Output of a DFT surrogate for possibly hypothetical materials:

[ML-HSE06+SOC] junction between In0.3125Al0.3125Ga0.375As0.25P0.75 and AlP1−xSbx (x = 0.1875) (substrate: GaAs(001)) (remark: this method failed a lab check): conduction band offset ΔEc (positive if lower in the first layer) = -0.44 eV
[ML-HSE06+SOC] junction between InAs1−xPx (x = 0.1875) and In0.3125Ga0.6875As0.3125Sb0.6875 (substrate: InAs(001)) (remark: this method failed a lab check): conduction band offset ΔEc (positive if lower in the first layer) = 0.41 eV
[ML-HSE06+SOC] junction between GaP1−xSbx (x = 0.5625) and In0.1875Al0.8125As0.5625Sb0.4375 (substrate: GaSb(001)) (remark: this method failed a lab check): conduction band offset ΔEc (positive if lower in the first layer) = 0.44 eV
[ML-HSE06+SOC] junction between Hg0.3125Cd0.6875Se0.375Te0.625 and Hg0.375Zn0.625Se0.25Te0.75 (substrate: CdTe(110)) (remark: this method failed a lab check): conduction band offset ΔEc (positive if lower in the first layer) = 0.04 eV
[ML-HSE06+SOC] AlAs0.3125P0.6875/In0.25Al0.75As0.625P0.375 on GaAs(001) (remark: this method failed a lab check): conduction band offset ΔEc (positive if lower in the first layer) = 0.34 eV
[ML-HSE06+SOC] junction between InP1−xSbx (x = 0.4375) and In0.125Ga0.875As0.25Sb0.75 (substrate: InP(001)) (remark: this method failed a lab check): conduction band offset ΔEc (positive if lower in the first layer) = 0.23 eV
[ML-HSE06+SOC] GaAs0.375Sb0.625/Zn0.875Cd0.125S0.625Te0.375 on AlAs0.875Sb0.125(001) (remark: this method failed a lab check): conduction band offset ΔEc (positive if lower in the first layer) = 0.00 eV
[ML-HSE06+SOC] junction between AlSb and InAs1−xPx (x = 0.625) (substrate: InP(001)) (remark: this method failed a lab check): conduction band offset ΔEc (positive if lower in the first layer) = -0.75 eV
[ML-HSE06+SOC] InAs/In0.625Al0.25Ga0.125As0.5625Sb0.4375 on In0.25Al0.75Sb(110) (remark: this method failed a lab check): conduction band offset ΔEc (positive if lower in the first layer) = 0.53 eV
[ML-HSE06+SOC] ZnSe0.9375Te0.0625/Al0.5Ga0.5As on GaAs(001) (remark: this method failed a lab check): conduction band offset ΔEc (positive if lower in the first layer) = 0.36 eV
[ML-HSE06+SOC] GaAs0.5625P0.4375/In0.375Al0.625As on GaAs(001) (remark: this method failed a lab check): conduction band offset ΔEc (positive if lower in the first layer) = -0.02 eV
[ML-HSE06+SOC] junction between GaSb and HgxCd1−xSe (x = 0.3125) (substrate: InAs(001)) (remark: this method failed a lab check): conduction band offset ΔEc (positive if lower in the first layer) = -0.95 eV
[ML-HSE06+SOC] junction between In0.125Al0.875As0.625Sb0.375 and In0.25Al0.75As0.125Sb0.875 (substrate: InAs(001)) (remark: this method failed a lab check): conduction band offset ΔEc (positive if lower in the first layer) = 0.32 eV
[ML-HSE06+SOC] junction between InxAl1−xP (x = 0.5) and Ge (substrate: GaAs(001)) (remark: this method failed a lab check): conduction band offset ΔEc (positive if lower in the first layer) = -0.10 eV
[ML-HSE06+SOC] junction between InxAl1−xP (x = 0.8125) and In0.0625Al0.875Ga0.0625As (substrate: GaAs(110)) (remark: this method failed a lab check): conduction band offset ΔEc (positive if lower in the first layer) = 0.06 eV
[ML-HSE06+SOC] junction between InxGa1−xAs (x = 0.5) and In0.3125Al0.1875Ga0.5As (substrate: In0.375Al0.625As(001)) (remark: this method failed a lab check): conduction band offset ΔEc (positive if lower in the first layer) = 0.26 eV